Q: What does ML-r2SCAN meta-GGA give for CaZn7Al5 [Imm2]?
A: The interband ε2 (1.5 eV) is 50.6.

Q: What does ML-r2SCAN meta-GGA give for NiCrIr6 [P4/mmm]?
A: The interband ε2 (1.5 eV) is 45.9.

Q: What does ML-r2SCAN meta-GGA give for Zr5Zn2Si3Sn5 [I4/mmm]?
A: The interband ε2 (1.5 eV) is 23.8.

Q: What does ML-r2SCAN+rVV10 give for La4IBr5 [P2_13]?
A: The interband ε2 (1.5 eV) is 9.0.

Q: What does ML-r2SCAN meta-GGA give for Ni8As2S [C2/m]?
A: The interband ε2 (1.5 eV) is 24.5.

Task: estimate the ML-r2SCAN meta-GGA result for V2Te2Mo6As3Pd2 [Cmmm].
Answer: interband ε2 (1.5 eV) 25.9

Q: What does ML-r2SCAN meta-GGA give for ZrAlLu4 [P6/mmm]?
A: The interband ε2 (1.5 eV) is 25.4.

Task: estimate the ML-r2SCAN meta-GGA result for Au9Zn2In [P4/mmm].
Answer: interband ε2 (1.5 eV) 6.06

Task: estimate the ML-r2SCAN meta-GGA result for Ba2Co3Ge5 [Ibam].
Answer: interband ε2 (1.5 eV) 19.4

Task: estimate the ML-r2SCAN+rVV10 result for lutetium monochloride (LuCl) [R-3m].
Answer: interband ε2 (1.5 eV) 4.09

Q: What does ML-r2SCAN meta-GGA give for IrSnCa [Pnma]?
A: The interband ε2 (1.5 eV) is 17.3.

Task: estimate the ML-r2SCAN meta-GGA result for La2Ir3AgSb4 [P-4m2].
Answer: interband ε2 (1.5 eV) 13.8

Q: What does ML-r2SCAN meta-GGA give for Ho12Ge3As6Se2S [R3m]?
A: The interband ε2 (1.5 eV) is 10.9.

Q: What does ML-r2SCAN meta-GGA give for LaPAs [P6_3/mmc]?
A: The interband ε2 (1.5 eV) is 11.8.

Task: estimate the ML-r2SCAN meta-GGA result for Mg2RhPt [P4/mmm].
Answer: interband ε2 (1.5 eV) 24.9

Task: estimate the ML-r2SCAN meta-GGA result for HfPd2Zn3 [P6/mmm].
Answer: interband ε2 (1.5 eV) 16.3